Values estimated by a neural network for possibly hypothetical materials (not calculations).

formula, space group, functional, K0 [GPa]
PdAg6CuTa4, P63/mmc, ML-r²SCAN, 161
Ti3MoIr12Pd3Pt2, Cmcm, ML-r²SCAN, 299